Machine-learning estimates for materials that may not exist (not simulated directly).

1. Ba2FeAs2O6 in C2/m, at 300 K: ML-r²SCAN+U isotopically pure lattice thermal conductivity 1.7 W/(m K)
2. PtCo (301) surface in I4/mmm: ML-DFT-r2SCAN work function 5.1 eV
3. AlTaO4 in Pbcn: ML-r²SCAN+rVV10 estimated band gap 3.8 eV
4. PuSb3GeTe3 in C2/m: ML-r²SCAN+rVV10 bulk modulus 36 GPa
5. LaNiGe3 in Cmmm, (100) surface: an ML model of the study of adsorption in HSE06 (starting from r²SCAN's structures) adsorption energy of S by HSE06 -2.0 eV
6. SnZnAs in C2: ML-r²SCAN+rVV10 bulk modulus 55 GPa
7. Na4IrO4 in I4/m: ML-r²SCAN and HSE06 electronic permittivity 3.4
8. Ni3Te2 (10-11) surface in R32: ML-RPBE adsorption energy of Cl by RPBE -0.2 eV
9. ML PtTe2 on a Sb (01-12) electrode: ML-r²SCAN+rVV10 unrelaxed work of separation 0.4 J/m²
10. AgCd2GaTe4 (101) surface in I-42m: ML-r²SCAN+rVV10 ionization energy 5.4 eV
11. TaNi3 in Pmmn: ML-DFT-r2SCAN plasma frequency 3.5 eV
12. Li4CrTi3S8 in Cm, (11-2) surface: ML-DFT-r2SCAN ionization energy 4.6 eV
13. Pb3Sb4O9 in R3: ML-DFT-HSE06 estimated band gap 3.2 eV
14. PtBi on O-terminated diamond(001): ML-DFT-r2SCAN interface energy -1.1 J/m²
15. Pd (001) bonded to Li-terminated LiAlO2 (101): ML-r²SCAN+rVV10 with HSE06 band edges electron barrier 3.2 eV
16. MoN on InGaP2(001): ML-r²SCAN with HSE06 band edges (remark: this method failed a lab check) electron barrier 0.8 eV
17. Fe4Mg3B2 in P4/mmm, neutral point defect v(Mg), Mg-rich: ML-DFT-r2SCAN formation energy 1.4 eV
18. CaPdCuAs2 in I-4m2: ML-DFT-HSE06 estimated band gap 0.0 eV
19. Ga0.1875In0.8125As/Ga0.0625In0.9375As interface, coherently strained to (001)-oriented InP: ML-HSE06+SOC (remark: this method failed a lab check) electron barrier from the first layer into the second 0.0 eV
20. CuNi2MoO6 in P1: ML-DFT-HSE06 electronic permittivity 5.5
21. ScPdB2 in Pnma: ML-DFT-r2SCAN mean linear thermal expansion at 300 K 8 ppm/K
22. Pr2Ir3Al in R-3m: ML-DFT-r2SCAN plasma frequency 3.7 eV
23. Ca2Be3H10 in C2/m, (11-1) surface: ML-DFT-r2SCAN surface energy 0.5 J/m²
24. RuAl6 in Cmcm, neutral point defect v(Ru), Ru-rich: ML-DFT-r2SCAN formation energy 3.8 eV
25. ML HfS2 on a PdTe2 electrode: ML-r²SCAN+rVV10 with HSE06 band edges (remark: this method failed a lab check) electron barrier 0.3 eV
26. glassy In2O3-SnO2-WO3-MgO (molar ratio 55:24.8:12.4:7.8): ML-r²SCAN+rVV10 (remark: a learned potential made the glass) formation energy -1.9 eV/atom
27. glassy ZrO2-La2O3-SiO2 (molar ratio 52.4:19:28.6): ML-r²SCAN with HSE06's shift (remark: a learned potential made the glass; this method failed a lab check) estimated Tauc gap 5.4 eV
28. Al0.9375In0.0625As/In0.5Al0.5As0.875P0.125 interface, coherently strained to (110)-oriented Si0.5Ge0.5: ML-HSE06+SOC (remark: this method failed a lab check) electron barrier from the first layer into the second 0.0 eV
29. Ga0.6875In0.3125Sb/Ga0.125In0.875Sb interface, coherently strained to (001)-oriented GaAs: ML-HSE06+SOC (remark: this method failed a lab check) hole barrier from the first layer into the second -0.1 eV
30. TeSn2S4 in Pnma: ML-r²SCAN+rVV10 shear modulus 15 GPa
31. Mg11InSe4S8 (111) surface in P1: ML-r²SCAN+rVV10 surface energy 0.7 J/m²
32. Ac2MoO5 in Pnma: ML-DFT-r2SCAN shear modulus 55 GPa